Surrogate-model predictions for real and hypothetical materials.

When La2YSc3Si3B9 (space group No. 3) is calculated with ML-r2SCAN, the universal anisotropy index (5G_V/G_R + K_V/K_R − 6) is 0.233.